Surrogate-model predictions

| Crystal | Space group | Case | Functional | Energy released by the reaction Cd_Ga(-1) + v_In(-2) → Cd_Ga–v_In(-3) [eV] |
|---|---|---|---|---|
| InGaZnO4 | P2/m | nearest-neighbor pair of a missing In atom and Cd at a Ga site, an ordered alloy | ML-predicted HSE06 | -0.36 |